Formula & Space group & Theory & VB1–VB2 splitting [eV] \\
\hline
Y2ZrN2Se2 & I4/mmm & ML-r2SCAN meta-GGA & 0.02 \\
PrMgSbO & P4/nmm & ML-r2SCAN meta-GGA & 0.00 \\